Learned estimates of DFT results for known or invented materials (not calculations).

Calculations on FrCuPaS3 [Cmcm] with ML-r²SCAN+rVV10 yield a m_h* of 36 m_0.
Calculations on ordered Cs0.75Na0.25In [Cmcm, #63] with ML-r²SCAN yield a m_h* of 1.00 m_0.
With ML-HSE06 with spin-orbit coupling where it matters, averaged at 300 K, over all directions, we obtain for Pr2(CN2)3 [C2/m] (carriers: holes) a HSE06 mean hole effective mass m_h* of 1.47 m_0.
With ML-r²SCAN, we obtain for GdSc3(InO3)4 [R32, #155] a m_h* of 3.13 m_0.
With an ML model of a calculation of effective masses (r²SCAN on HSE06+D3's structure, without spin-orbit coupling), we obtain for Sc2Al3Bi5S15 [Ama2, #40] a mean hole effective mass m_h* of 2.01 m_0.
With ML-r²SCAN+rVV10, we obtain for K3Al2Bi3 [Cmcm, #63] a m_h* of 0.48 m_0.
With ML-r²SCAN, we obtain for Ca3N2 (calcium nitride) [P2/m, #10] a m_h* of 2.91 m_0.
With ML-r²SCAN+rVV10, without spin-orbit coupling, averaged at 300 K, over all directions, we obtain for Er2Pd2O7 [P4_2/mbc, #135] a mean hole effective mass m_h* of 2.60 m_0.
Calculations on ZrSn2O6 [P-31m, #162] with ML-r²SCAN yield a m_h* of 2.70 m_0.
With ML-r²SCAN+U, we obtain for W3Sb2O12 [P6_3, #173] a m_h* of 5.8 m_0.
With ML-r²SCAN, we obtain for BaCuSF (barium copper sulfur fluoride) [P4/nmm, #129] a m_h* of 1.36 m_0.
Calculations on K3ThAgBr8 [Cm, #8] with ML-r²SCAN+rVV10 yield a m_h* of 3.8 m_0.
With ML-r²SCAN, we obtain for Y17Bi6ScO36 [P1, #1] a m_h* of 4.9 m_0.
With ML-r²SCAN+rVV10, we obtain for NH4Br3 [Pnma, #62] a m_h* of 2.52 m_0.
With ML-r²SCAN+U, we obtain for CsSn2VBr8 [P-1, #2] a m_h* of 2.43 m_0.
With ML-r²SCAN, we obtain for Sn3Al2F12 [P2_1/c, #14] a m_h* of 5.5 m_0.